Estimates from a network trained on simulations for materials that may not exist (not first-principles results)

Ga4BeLiAs5 [I-4], at 300 K by ML-r2SCAN meta-GGA => isotopically pure lattice thermal conductivity 21.1 W/m·K
ThSeS [P3m1] by ML-r2SCAN+D4 => r2SCAN-BTE orientationally averaged lattice thermal conductivity at 300 K in the isotopically pure limit 6.6 W/m·K
ZnSb2O4 [P42/mbc], at 300 K by ML-r2SCAN meta-GGA => isotopically pure lattice thermal conductivity 1.98 W/m·K
GaAlCu2Se4 [Pbcm] by ML-r2SCAN meta-GGA => r2SCAN-BTE orientationally averaged lattice thermal conductivity at 300 K in the isotopically pure limit 3.7 W/m·K
WInO3 [P21/c], at 300 K by ML-r2SCAN+U => isotopically pure lattice thermal conductivity 1.78 W/m·K
TaBi3O8 [P-1] by ML-r2SCAN meta-GGA => r2SCAN-BTE orientationally averaged lattice thermal conductivity at 300 K in the isotopically pure limit 1.71 W/m·K
ReSnO3 [R-3], temperature: 300 by ML-r2SCAN+rVV10 => r2SCAN-BTE orientationally averaged lattice thermal conductivity at 300 K in the isotopically pure limit 13.2 W/m·K
Sn2SrS4 [Pnma], at 300 K by ML-r2SCAN+rVV10 => isotopically pure lattice thermal conductivity 1.26 W/m·K